| Formula | Space group | Case | Method | Ionization potential (IP) [eV] |
|---|---|---|---|---|
| Ga2Sn2O7(110) surface | C2/c | from the bulk band edges | ML-r2SCAN | 7.7 |
| Mg4CoS4(102) surface | I-42m | from the bulk band edges | ML-HSE06 | 5.6 |
| CaBe2Sb2(10-11) surface | P-3m1 | from the bulk band edges | ML-HSE06 | 3.8 |
| SrHfC2O7(001) surface | C2 | from the bulk band edges | ML-HSE06 | 9.0 |